1. ordered In<sub>0.25</sub>Al<sub>0.75</sub>N [Pc], (110)-oriented surface, from the bulk band edges: ML-HSE06 ionization potential (IP) 6.27 eV
2. AcAlC [R-3m], neutral C vacancy, C-rich: ML-r2SCAN defect formation enthalpy ΔH<sub>f</sub> 1.12 eV
3. P4/nmm LaOBr(001) on I4/mmm Sr2TiO4(001): ML-r2SCAN+rVV10 (remark: this method failed a lab check) work of separation per unit area 0.33 J/m²
4. strontium calcium zirconium oxide Sr<sub>2</sub>CaZr<sub>3</sub>O<sub>9</sub> [P4/mmm], missing Zr atom (V<sub>Zr</sub>): ML-HSE06 (remark: further charges may be stable) (0/1-) charge transition level above the VBM 1.48 eV